ML estimates (not calculations):

## Na1 Nb1 S1 Se1 (No. 160)
ML-hybrid DFT (HSE06) results
predicted band gap: 1.15 eV

## Mo1 Na4 O5 (No. 14)
an ML model of an optimally tuned hybrid with spin-orbit coupling results
predicted band gap: 5.32 eV

## Ge3SnO6 (R3)
ML-G0W0 with spin-orbit coupling results
predicted band gap: 4.62 eV

## Ge1 Li1 Na1 O4 Zn1 (No. 82)
ML-hybrid DFT (HSE06) results
predicted band gap: 4.63 eV